{"formula": "ordered Rb1.5Na5.5AlH10N4", "sg": "C2/c", "xc": "ML-HSE06", "predicted band gap [eV]": 3.05}
{"formula": "amorphous Zr63Nb24Ta13", "xc": "ML-r²SCAN", "remark": "a learned potential made the glass", "density [g/cm³]": 7.99}
{"formula": "(010) Bi3AlO6 surface", "sg": "Cmc2_1", "case": "from the bulk band edges", "xc": "ML-r²SCAN", "ionization potential [eV]": 6.21}
{"formula": "(001) diniobium pentoxide surface", "sg": "C2", "case": "from the bulk band edges", "xc": "ML-HSE06", "ionization potential [eV]": 9.54}
{"formula": "NaAl", "sg": "I41/acd", "xc": "ML-r²SCAN", "energy of formation [eV per atom]": 0.03}
{"formula": "Sr7MgPd2O12", "sg": "P-1", "xc": "ML-r²SCAN", "mean linear thermal expansion at 300 K [ppm/K]": 11.7}
{"formula": "Ag2CuAlO4", "sg": "P2/m", "xc": "ML-r²SCAN", "shear modulus [GPa]": 54}
{"formula": "Zn2Si2As3P", "sg": "C2", "case": "(111) surface, from the bulk band edges", "xc": "ML-HSE06", "ionization potential [eV]": 5.44}
{"formula": "KMgAsO4", "sg": "P6_3", "case": "oxygen vacancy", "xc": "ML-DD-RSH-CAM", "remark": "further charges may be stable", "transition level above valence band (0/-1) [eV]": 7.77}
{"formula": "amorphous As68La32 oxynitride with 14% N", "xc": "ML-r²SCAN", "remark": "a learned potential made the glass", "predicted gap with tail states [eV]": 3.01}
{"formula": "orthorhombic Si2N2O(110) on a cubic Rb2SnCl6(110) substrate", "xc": "ML-r2SCAN+rVV10 with HSE06 band edges", "valence offset (film less substrate) [eV]": 1.39}
{"formula": "LaSn4BiAsPd9", "sg": "P1", "xc": "ML-r²SCAN", "resistivity at 300 K [μΩ cm]": 52}
{"formula": "I4/mcm W5Si3(110) on R-3m B6P(10-11), fit 2", "xc": "ML-r2SCAN+rVV10 with HSE06 band edges", "remark": "this method failed a lab check", "electron barrier [eV]": 1.38}
{"formula": "MoNi3 deposited on Ga2AsSb(001)", "xc": "ML-r²SCAN", "interface energy [J/m²]": 0.68}
{"formula": "amorphous Hf75Ti25 oxide", "xc": "ML-r2SCAN+rVV10", "remark": "a learned potential made the glass", "Young's modulus [GPa]": 145}
{"formula": "LiLa2S3", "sg": "Immm", "xc": "ML-r²SCAN", "shear modulus [GPa]": 38.0}